Estimated by a model fitted to DFT

| Formula | Method | Remark | Ideal work of separation [J m-2] |
|---|---|---|---|
| hexagonal Pd₂Si (0001)/fluorite-type PtIn₂ (110) | surrogate r²SCAN+rVV10 | - | 2.39 |
| cubic Ir (100)/orthorhombic perovskite SrRuO₃ (100) | surrogate r²SCAN+rVV10 | - | 2.71 |
| tetragonal Pd₄Se (001)/fcc Cu (111) | surrogate r²SCAN+rVV10 | - | 3.27 |
| NaCl-type ThGe (100)/hexagonal YCu₅ (0001) | surrogate r²SCAN+rVV10 | - | 2.41 |
| MoSi2-type TaNi₂ (001)/orthorhombic Ag₃PS₄ (010) | surrogate r²SCAN+rVV10 | this method failed a lab check: work of separation | 2.51 |
| cubic Laves phase ZrW₂ (110)/hexagonal ZnO (112̄0) | surrogate r²SCAN+rVV10 | this method failed a lab check: work of separation | 3.16 |
| orthorhombic InI (111)/antifluorite Na₂O (111) | surrogate r²SCAN+rVV10 | - | 0.45 |
| cubic GaP (100)/β-PbF₂ (110) | surrogate r²SCAN+rVV10 | - | 0.62 |
| α-V₃S (110)/trigonal Ta₂C (0001) | surrogate r²SCAN+rVV10 | - | 3.86 |
| α-Ga (100)/tetragonal Bi₂O₂Se (103) | surrogate r²SCAN+rVV10 | this method failed a lab check: work of separation | 0.79 |
| orthorhombic BaTiO₃ (100)/orthorhombic PdSe₂ (001) | surrogate r²SCAN+rVV10 | - | 0.63 |
| antiperovskite Ti₃AlC (100)/cubic CdTe (100) | surrogate r²SCAN+rVV10 | this method failed a lab check: work of separation | 1.9 |
| tetragonal CsAgO (110)/cubic CsF (100) | surrogate r²SCAN+rVV10 | - | 0.23 |
| α-Ti₃AlC₂ (0001)/trigonal MgO₂H₂ (0001) | surrogate r²SCAN+rVV10 | this method failed a lab check: work of separation | 0.9 |
| I4/mmm VNi3(001) on F-43m BN(100) | surrogate r²SCAN+rVV10 | this method failed a lab check: work of separation | 4.33 |
| monoclinic As₂Te₃ (001)/cubic MnSe (100) | surrogate r²SCAN+rVV10 | - | 0.51 |
| fcc Cu (110)/orthorhombic BaZnOS (110) | surrogate r²SCAN+rVV10 | this method failed a lab check: work of separation | 1.66 |
| hexagonal Tb (0001)/orthorhombic SrSn (001) | surrogate r²SCAN+rVV10 | - | 1.6 |
| P42/mnm TaO2(110) on R-3m NaLuS2(0001) | surrogate r²SCAN+rVV10 | this method failed a lab check: work of separation | 0.57 |
| Pm-3m LaSn3(110) on I-42d CdGeAs2(110) | surrogate r²SCAN+rVV10 | this method failed a lab check: work of separation | 1.12 |
| orthorhombic CaTi₂O₄ (001)/CaCu5-type ThIr₅ (112̄1) | surrogate r²SCAN+rVV10 | - | 2.75 |
| interface between Al (111) and Mg-ended MgB₂ (0001) (aluminium diboride structure) | surrogate r²SCAN+rVV10 | this method has passed no lab check, and failed one on pairs that react | 1.83 |
| L12 VIr₃ (111)/rhombohedral CaCN₂ (011̄2) | surrogate r²SCAN+rVV10 | this method failed a lab check: work of separation | 1 |
| cubic SrCl₂ (111)/rhombohedral SbI₃ (011̄2) | surrogate r²SCAN+rVV10 | - | 0.17 |
| R-3m Y2C(0001) on P-3m1 ZrSe2(0001) | surrogate r²SCAN+rVV10 | this method failed a lab check: work of separation | 2.16 |
| interface between Pt (111) and Zr-ended SrZrO₃ (010) (orthorhombic perovskite structure) | surrogate r²SCAN+rVV10 | this method failed a lab check: a work of adhesion's change between two substrates | 1.47 |
| cubic CoSi (100)/cubic ZrIr₃ (100) | surrogate r²SCAN+rVV10 | - | 4.63 |
| P21212 Pd7Se4(010) on P-3m1 Mg3Sb2(10-11) | surrogate r²SCAN+rVV10 | this method failed a lab check: work of separation | 1.72 |
| tetragonal WO₃ (001)/cubic NaF (100) | surrogate r²SCAN+rVV10 | - | 0.17 |
| Fm-3m HoAs(100) on Fm-3m Th(111) | surrogate r²SCAN+rVV10 | - | 1.77 |
| cubic TiC (100)/orthorhombic PdSi (111) | surrogate r²SCAN+rVV10 | - | 2.75 |
| cubic CoSi (110)/monoclinic TaSe₃ (001) | surrogate r²SCAN+rVV10 | - | 0.83 |